# A fitted model's guesses for real and hypothetical materials (not simulated directly)

Formula, Space group, Method, Imaginary dielectric function ε2 (interband only) at 0.75 eV
As4ScYZn2, "P21/m, monoclinic", ML-DFT (r2SCAN), 16
Al9BIr8Sn2Sr2, "P4/mmm, tetragonal", ML-DFT (r2SCAN), 33